Surrogate-model predictions

The Ag_Si-Al_Si complex in beta-Si3N4 was studied in surrogate HSE06 (remark: shallow levels aren't counted), where its CBM-referenced depth of ε(+1/0) equals 5.77 eV.
The first-neighbour pair formed by the Y-on-Ga substitution and the Mn_i defect in wurtzite GaN (space group P63mc) was studied in estimated HSE06 (remark: shallow levels aren't counted), where its transition level below conduction band (+2/+1) equals 1.58 eV.
Within estimated HSE06, indium on the carbon site paired with nitrogen substituting for carbon in 4H-SiC (space group P63mc) (remark: shallow levels aren't counted) is found to have a transition level below conduction band (+2/+1) of 2.56 eV.
Within ML-estimated HSE06, the H_i-Mn_i pair in monoclinic ZrO2 (remark: shallow levels aren't counted) is found to have an energy of the -1/-2 transition below the conduction band bottom of 0.33 eV.